Estimated by a model fitted to DFT

## α-quartz SiO2, nearest-neighbour configuration of a single K interstitial and Li substituting for Si
ML-HSE06 results
equilibrium binding energy at the valence band's top: 0.22 eV

## rock-salt MgO, Ba on Mg's site next to Cl on O's site
ML-estimated HSE06 results
binding energy (positive if they attract) (Ba_Mg(0) + Cl_O(+1) → Ba_Mg–Cl_O(+1)): 0.29 eV

## orthorhombic Si2N2O, substitutional C on the N site in the first coordination shell of an interstitial K atom
surrogate HSE06 results
remark: shallow levels aren't counted
charge transition level (0/-2) below the conduction band minimum: 0.52 eV

## zinc-blende BN, nearest-neighbor pair of a K_i interstitial and Sn on the B site
surrogate HSE06 results
binding energy (attraction positive) for Sn_B(-1) + K_i(+1) + e⁻ → Sn_B–K_i(-1): 1.52 eV

## monoclinic HfO2, Y_Hf-O_i pair
surrogate HSE06 results
remark: shallow levels aren't counted
(0/-1) level measured from the valence band maximum: 1.21 eV

## SiC (P63mc), Au on the Si site paired with a Si vacancy carrying total charge -2, 4H
estimated r2SCAN results
energy barrier for diffusion (excluding formation): 3.43 eV

## α-Al2O3, complex of As substituting for O and a Cu_i interstitial
estimated HSE06 results
remark: shallow levels aren't counted
(+3/+2) level measured from the valence band maximum: 1.66 eV

## wurtzite AlN, C_i-Fe_i pair
ML-predicted HSE06 results
remark: shallow levels aren't counted
location of ε(+5/+4) above the valence band edge: 0.06 eV

## silicon, first-neighbour pair formed by the Zn-on-Si substitution and Pd substituting for Si
ML-predicted HSE06 results
fixed-charge binding energy (q = -1): 1.36 eV

## ZB GaAs, Sb on the Ga sublattice and an extra C atom between lattice sites side by side
surrogate HSE06 results
binding energy (positive if they attract) (between neutral defects): 1.46 eV

## monoclinic ZrO2 (P21/c), nearest-neighbor pair of Sr substituting for Zr and In at a Zr site
ML-HSE06 results
binding energy (positive if they attract) (between neutral defects): 0.85 eV

## cubic Y2O3 (Ia-3), first-neighbour pair formed by the Fe_Y substitutional defect and one Si atom in place of a host Y atom
estimated HSE06 results
remark: shallow levels aren't counted
E(0/-2) − E_VBM: 4.79 eV

## cassiterite (SnO2), interstitial Cu next to interstitial Li
ML-estimated HSE06 results
remark: shallow levels aren't counted
ε(+3/+2) above the valence band maximum: 1.11 eV

## hexagonal La2O3, C in place of one La atom next to Te in place of one O atom
estimated HSE06 results
remark: shallow levels aren't counted
+7/+5 thermodynamic level below the CBM: 4.6 eV

## β-Ga2O3 (C2/m), P on Ga's site next to interstitial Ga
ML-estimated HSE06 results
remark: shallow levels aren't counted
transition level above valence band (+5/+3): 2.25 eV

## ZnTe (F-43m), C_Te with a neighbouring V_Te with charge 0, zinc-blende
surrogate r2SCAN results
hopping barrier for long-range diffusion: 1.82 eV

## HfZrO4 (Pc), vacant Zr site immediately neighbouring Y substituting for Zr, an ordered alloy
estimated HSE06 results
binding energy (positive if they attract) (Y_Zr(-1) + v_Zr(-2) → Y_Zr–v_Zr(-3)): 0.05 eV

## zinc-blende GaP (F-43m), Co_i-Fe_i complex
ML-HSE06 results
remark: shallow levels aren't counted
energy of the 0/-1 transition above the valence band top: 2.18 eV

## NiSi (Pnma), substitutional Mo on the Si sublattice diffusing with a Si vacancy, orthorhombic
ML-predicted r2SCAN results
migration barrier: 1.78 eV

## zinc-blende ZnSe, Zr_Zn bound to a nearest-neighbour Zn vacancy [-2]
estimated r2SCAN results
activation energy for migration: 1.65 eV

## SiGe (F-43m), interstitial S diffusion, ordered zinc-blende, charge +1
ML-predicted HSE06 results
hopping barrier for long-range diffusion: 1.44 eV

## wurtzite GaN (P63mc), complex of one As atom in place of a host N atom and an interstitial Co atom at nearest-neighbour separation
ML-HSE06 results
binding energy (positive if they attract) (As_N(+1) + Co_i(+2) → As_N–Co_i(+3)): 0.32 eV

## alpha-quartz GeO2 (P3121), In on Ge's site next to interstitial Co
ML-HSE06 results
remark: shallow levels aren't counted
charge transition level (+2/+1) below the conduction band minimum: 5.38 eV

## InGaZnO4 (P2/m), Si on the Ga sublattice adjacent to Mn substituting for In, an ordered alloy
ML-HSE06 results
stabilization energy of the pair in Mn_In(+1) + Si_Ga(+1) → Mn_In–Si_Ga(+2): -0.25 eV